{"formula": "cadmium tin oxide (CdSn₂O₅)", "sg": "#63", "case": "(100)-oriented surface, from the bulk band edges", "xc": "ML-HSE06", "valence band maximum below the vacuum level [eV]": 7.10}
{"formula": "Bi₂Ca₂O₁₂P₂Si (010) surface", "sg": "#1", "case": "from the bulk band edges", "xc": "ML-HSE06", "valence band maximum below the vacuum level [eV]": 7.72}